Estimates, from a fitted model

# ML-estimated Debye temperature [K]; ML-estimated highest phonon frequency [cm⁻¹]; ML-estimated thermal conductivity [W/(m K)]
NaTi₀.₀₁₅Al₀.₉₈₅C, 590, 686, 13
Sn₀.₅₂In₀.₄₈Se, 180, 182, 1.7
Nb₅Cu₆Si₂Ir₂, 350, 405, 7.5
Ir0.126Rh0.774Sb0.84Se (space group P213), 320, 263, 5.3
La₁₄Cd₃Ni₃Ir₁₀, 180, 184, 5.2
YAg₂, 250, 166, 61
B2GdNi, 470, 710, 22
NaDy(MoO₄)₂ (space group Pbcn), 330, 921, 2.5